These calculated values have been blurred a little, so none is exact.

Modelling Al on Ga's site next to Al on Ga's site in wurtzite GaN (P63mc) with approximate hybrid DFT (HSE06), one finds that the E<sub>bind</sub> (neutral defects, positive if bound) is 0.0 eV.
Applied to C on N's site next to Li on Al's site in wurtzite AlN (P63mc) (remark: C_N–Li_Al can rearrange into a lower defect), approximate hybrid DFT (HSE06) gives the E<sub>bind</sub> (neutral defects, positive if bound) as about 1.30 eV.
At the approximate hybrid DFT (HSE06) level, the E<sub>bind</sub> (neutral defects, positive if bound) for a defect pair of a H interstitial defect and substitutional F on the O site in tetragonal SrTiO<sub>3</sub> (remark: sensitive to the host's soft mode; the perfect host can distort, which the reference lacks) is -0.24 eV.
Here the E<sub>bind</sub> (neutral defects, positive if bound) for C on N's site next to Cd on Ga's site in wurtzite GaN (P63mc) is given by approximate hybrid DFT (HSE06) as 1.20 eV.
[approximate hybrid DFT (HSE06)] The E<sub>bind</sub> (neutral defects, positive if bound) for P on Si's site next to interstitial H in β-Si3N4 (P63/m) is 3.61 eV.
For a system consisting of a defect pair of a Zr-site vacancy and substitutional F on the O site in ordered Hf<sub>0.5</sub>Zr<sub>0.5</sub>O<sub>2</sub> (Pc, modeled as an ordered alloy) (remark: the host may rearrange around F_O–v_Zr(0); F_O–v_Zr can rearrange into a lower defect; v_Zr(0) can rearrange into a lower defect; the host may rearrange around v_Zr(0); v_Zr can rearrange into a lower defect), the approximate hybrid DFT (HSE06) E<sub>bind</sub> (neutral defects, positive if bound) is 5.04 eV.
If approximate hybrid DFT (HSE06) is used for a defect pair of an O-site vacancy and substitutional Al on the Ga site in InGaZnO<sub>4</sub> (P2/m, modeled as an ordered alloy), the resulting E<sub>bind</sub> (neutral defects, positive if bound) is 0.34 eV.
Our approximate hybrid DFT (HSE06) estimate of the E<sub>bind</sub> (neutral defects, positive if bound) for a defect pair of substitutional P on the C site and substitutional B on the C site in 4H-SiC is 3.68 eV.
